# Neural-network predictions for known or invented materials (not calculations)

orthorhombic Y7CuS5 (Cmcm) by ML-r²SCAN -> plasma frequency 2.65 eV